README: all listed values are machine-learned estimates of what the stated method would give and should not be cited as calculations or measurements. Some random noise has been added.

The neutral binding energy (referenced to the two isolated neutral defects, positive if pairing is favoured) for Si3N4 containing the Ag_i defect and the N vacancy as nearest neighbours, according to surrogate HSE06, is about 2.7 eV.
The short answer is that the surrogate r2SCAN+rVV10 separation energy per unit area (after relaxation, impurity kept on the side that minimizes the energy) for the interface between Bi(0001) and polar orthorhombic hafnia-type HfO2(110) containing 1.75 ML of C (remark: this method failed a lab check: a work of adhesion's change between two substrates) is 0.4 J/m2.
Going by surrogate HSE06, the neutral binding energy (referenced to the two isolated neutral defects, positive if pairing is favoured) for the V_N defect directly beside Ta at a site normally held by Ga in GaN (P63mc) should be 0.9 eV.
According to surrogate r2SCAN, the segregation energy (energy change on moving the dopant from inside the semiconductor to its most stable interface site) for an interstitial F atom in the interfacial region of VGe2/Si(111) (remark: an idealized interface) equals about -2.1 eV.
